{"formula": "trigonal magnesium scandium zirconium oxide (MgSc2Zr4O12)", "sg": "P-31m, #162", "xc": "ML-r2SCAN", "shear modulus G [GPa]": 73}
{"formula": "BSnO3", "sg": "Cmmm", "xc": "ML-r2SCAN", "shear modulus G [GPa]": 41.3}